Machine-learning estimates, not calculations

Q: What does ML-estimated r2SCAN+rVV10 give for Os(0001) on SnO2-ended BaSnO3(001) (cubic perovskite structure) (remark: this method failed a lab check: a work of adhesion's change between two substrates)?
A: The interface separation energy is 2.3 J/m².